Surrogate-model predictions

Formula	Theory	Remark	Result
antifluorite Ir2P(111) with a CsCl-type LiTl(110) overlayer	ML-r2SCAN+rVV10	-	ideal work of separation (W_sep) 2.4 J m-2
cubic YbHg(111) with a bcc W(110) overlayer	ML-r2SCAN+rVV10	-	ideal work of separation (W_sep) 2.6 J m-2
hexagonal MoSe2(0001) with a hexagonal PtSb(10-10) overlayer	ML-r2SCAN+rVV10	this method failed a lab check: work of separation	ideal work of separation (W_sep) 0.3 J m-2
tetragonal MgF2(110) with a tetragonal HgCdTe2(100) [zincblende (110)] overlayer	ML-r2SCAN+rVV10	-	ideal work of separation (W_sep) 0.5 J m-2
L12 VRh3(100) with a tetragonal MnIr(112) overlayer	ML-r2SCAN+rVV10	-	ideal work of separation (W_sep) 4.7 J m-2
P4/mmm MnAl(001) on I4/m Nb21S8(110)	ML-r2SCAN+rVV10	-	ideal work of separation (W_sep) 3.7 J m-2
rhombohedral LiPb(10-11) with a trigonal Ag2F(01-11) overlayer	ML-r2SCAN+rVV10	-	ideal work of separation (W_sep) 2.3 J m-2
chalcopyrite MgGeAs2(100) with a hexagonal Ti2AlC(0001) overlayer	ML-r2SCAN+rVV10	this method failed a lab check: work of separation	ideal work of separation (W_sep) 3.5 J m-2
cubic PbS(100) with a tetragonal CdSiAs2(101) overlayer	ML-r2SCAN+rVV10	-	ideal work of separation (W_sep) 0.3 J m-2
kesterite Cu2ZnSnS4(001) with an oP10-CrB4(101) overlayer	ML-r2SCAN+rVV10	this method failed a lab check: work of separation	ideal work of separation (W_sep) 1.6 J m-2
cubic CoGa(110) with a tetragonal Zr3Te(110) overlayer	ML-r2SCAN+rVV10	-	ideal work of separation (W_sep) 3.8 J m-2
orthorhombic BaPdS2(010) with a cubic ScPd3(110) overlayer	ML-r2SCAN+rVV10	this method failed a lab check: work of separation	ideal work of separation (W_sep) 1.7 J m-2
P-6m2 ZrTe(10-10) on P-3m1 CaMg2As2(0001)	ML-r2SCAN+rVV10	this method failed a lab check: work of separation	ideal work of separation (W_sep) 0.5 J m-2
TiAl(101) on B-ended YB2(0001) (aluminium diboride structure)	ML-r2SCAN+rVV10	this method has passed no lab check, and failed one on pairs that react	separation work 5.8 J m-2
rhombohedral La4Ti3O12(0001) with a tetragonal TiSb2(110) overlayer	ML-r2SCAN+rVV10	this method failed a lab check: work of separation	ideal work of separation (W_sep) 0.9 J m-2
cubic Fe(111) with a tetragonal Pd4S(001) overlayer	ML-r2SCAN+rVV10	-	ideal work of separation (W_sep) 3.9 J m-2